Surrogate-model predictions

crystal, space group, case, method, remark, transition level above valence band (-1/-2) [eV]
monoclinic HfO2, P21/c, W on Hf's site next to interstitial Be, surrogate DFT-HSE06, shallow levels aren't counted, 5.23